Surrogate-model predictions

Calculations on the complex formed by Si on the Hf site and Sc on the Hf site in monoclinic HfO2 [P21/c, #14] with estimated hybrid DFT (HSE06) yield a binding energy of the complex (> 0 is attractive) for neutral defects of 0.68 eV.

With ML-estimated hybrid DFT (HSE06), we obtain for the complex formed by Ga on the O site and Ba on the Hf site in HfZrO4 [Pc, #7] (ordered alloy) a binding energy of the complex (> 0 is attractive) for Ba_Hf[−] + Ga_O[5+] → (Ba_Hf–Ga_O)[4+] of 2.15 eV.